| Crystal | Space group | Functional | Remark | Result |
|---|---|---|---|---|
| melt-quenched amorphous (La2O3)0.64(Ga2O3)0.36 | - | an ML model of a learned potential | - | mass density ρm 5.48 g/cm3 |
| Pd (001)/BeO (11−20) interface | - | ML-r²SCAN+rVV10 with HSE06 band edges | - | barrier height ΦBn 5.65 eV |
| Ta2AlC on top of CdS (10-10) | - | ML-r²SCAN with HSE06 band edges | this method failed a lab check | barrier height ΦBn 0.02 eV |
| melt-quenched amorphous Si0.37Zr0.29Al0.22B0.12O1.242N0.392 | - | ML-r²SCAN+rVV10 | a learned potential made the glass | energy of formation ΔEf -2.65 eV atom⁻¹ |
| Y2MnTe3 | Immm | ML-r²SCAN+rVV10 | - | estimated E_gap 0.00 eV |
| (110) Ga3Rh4Y surface | P4/mmm | ML-DFT (r2SCAN) | - | energy of adsorption of CO (r²SCAN meta-GGA) -2.28 eV |
| MgGa4Y3 | P4/mmm | ML-DFT (r2SCAN) | - | heat of formation -0.56 eV atom⁻¹ |
| Pt6Sn4AgIn3Zr3Ba2 | P-4m2 | ML-DFT (r2SCAN) | - | ħω_p 2.58 eV |